{"formula": "Mg12Y3Ge", "sg": "P4/mmm", "xc": "ML-r2SCAN", "worst-axis ρ0λ [×10⁻¹⁶ Ω m²]": 23.3}